Surrogate-model predictions

Task: estimate the ML-predicted r2SCAN+rVV10 result for Pm-3m SrHg(110) on I4/m Ti5Se4(100).
Answer: interface separation energy 1 J m-2

Q: What does ML-predicted r2SCAN+rVV10 give for P63/mmc ZrNi3(10-10) on Pnnm In4Se3(100) (remark: this method failed a lab check: work of separation)?
A: The interface separation energy is 2.5 J m-2.

Q: What does ML-predicted r2SCAN+rVV10 give for Au (110) (Fm-3m) on top of KInTe₂ (100) (I4/mcm) (remark: this method failed a lab check: work of separation)?
A: The interface separation energy is 0.8 J m-2.

Task: estimate the ML-predicted r2SCAN+rVV10 result for Nb₂C (100) (Pnma) on top of SrHg (100) (Pm-3m).
Answer: interface separation energy 2.2 J m-2

Task: estimate the ML-predicted r2SCAN+rVV10 result for C2/m Gd3BiO3(100) on P-3m1 MgAl2C2(0001).
Answer: interface separation energy 1 J m-2

Q: What does ML-predicted r2SCAN+rVV10 give for Y₂C₃ (100) (I-43d) on top of IrP₃ (100) (Im-3) (remark: this method failed a lab check: work of separation)?
A: The interface separation energy is 2.5 J m-2.

Task: estimate the ML-predicted r2SCAN+rVV10 result for MoB₂ (10-11) (R-3m) on top of NiB (010) (Cmcm).
Answer: interface separation energy 4 J m-2

Q: What does ML-predicted r2SCAN+rVV10 give for LuIr₂ (111) (Fd-3m) on top of Co (111) (Fm-3m)?
A: The interface separation energy is 3.8 J m-2.

Q: What does ML-predicted r2SCAN+rVV10 give for Fm-3m Ag(111) on I4/mcm TlInTe2(100) (remark: this method failed a lab check: work of separation)?
A: The interface separation energy is 0.6 J m-2.

Task: estimate the ML-predicted r2SCAN+rVV10 result for ZrMo₂ (110) (Fd-3m) on top of BiVO₄ (010) (C2/c) (remark: this method failed a lab check: work of separation).
Answer: interface separation energy 2.7 J m-2

Q: What does ML-predicted r2SCAN+rVV10 give for TaIr₃ (110) (Pm-3m) on top of TiW (111) (Fd-3m) [bcc (111)]?
A: The interface separation energy is 6.7 J m-2.

Task: estimate the ML-predicted r2SCAN+rVV10 result for P63/mmc Mg(0001) on Pm-3m HfIr3(111).
Answer: interface separation energy 3 J m-2

Task: estimate the ML-predicted r2SCAN+rVV10 result for Pd₇Se₄ (010) (P2₁2₁2) on top of Ag (111) (Fm-3m).
Answer: interface separation energy 1.8 J m-2

Q: What does ML-predicted r2SCAN+rVV10 give for NbRu (110) (P4/mmm) on top of VNi₃ (001) (I4/mmm)?
A: The interface separation energy is 5.2 J m-2.

Q: What does ML-predicted r2SCAN+rVV10 give for Fm-3m Ca(110) on I4/mmm TiAl3(001)?
A: The interface separation energy is 1.7 J m-2.

Q: What does ML-predicted r2SCAN+rVV10 give for CuAl (10-1) (C2/m) on top of Re (0001) (P6₃/mmc)?
A: The interface separation energy is 3.8 J m-2.